Estimates, from a fitted model

ML-estimated bulk modulus [GPa]:
BaGa₆: 54
monoclinic Li₄O₃ [P2₁/c]: 72
Sc₀.₆Sn₀.₄F₃.₃: 46.2
PCClO₂: 9.4
tetragonal VNO [I-42d]: 100
Ca₃Y₂O₆: 112
V₂CrO₄: 161
Cr₀.₉₀₄V₀.₈Nb₃.₂S₈: 88
MnSI₄: 14.0
In₂Ga₄O₉: 182
As₂Au: 100
KC₃: 26.6
Cd₂Ge₃: 62
Mn₂.₇₅Zn₀.₂₅TeO₆: 138
orthorhombic copper(II) selenate [Cmcm]: 55
HoScFe₄: 119
Hg₀.₅Ag₀.₅F: 45.0
BTe: 37.9
Rb0.83Fe0.86Mn0.86Se2: 25.3
ErTeSO6: 48.6
ZrInRh2: 179
Al₄SnO₈: 179
monoclinic O₂Ti₀.₃Zr₀.₇ [P2₁/c]: 166